These calculated values have been blurred a little, so none is exact.

Checked the approximate DFT-r2SCAN energy on the substitutional site in the fifth atomic layer of Si relative to the main interface site for an interfacial Tl_Ge or Tl_Si defect in the Si0.75Ge0.25/Si(110) heterostructure (at a coverage of 1.19 × 10¹⁴ atoms cm⁻²) (remark: the alloy is an ordered stand-in) and got about 0.1 eV.
For vacancy-assisted diffusion of substitutional palladium on silver sites in Ag, the approximate DFT-r2SCAN highest transition-state energy among solute hops is 1.08 eV.
If you need the energy of segregation from the silicon interior to the interface for an interfacial Tl_Ge or Tl_Si defect in the Si0.5Ge0.5/Si(110) heterostructure (at a coverage of 0.6 × 10¹⁴ atoms cm⁻²) (remark: the alloy is an ordered stand-in), approximate DFT-r2SCAN gives about -0.17 eV.
For a pair made of a beryllium substitutional on indium and interstitial hydrogen in InP, the E_bind (neutral pair from neutral constituents, positive if bound) at the approximate DFT-HSE06 level of theory is about 2.44 eV.
